Learned estimates of DFT results for real and hypothetical materials (not simulated directly):

Crystal & Symmetry & Functional & Effective e$_{33}$ along the optimum direction [C/m²] \\
\hline
SrZn(AlO$_3$)F & P-6 & ML-r2SCAN & 0.4 \\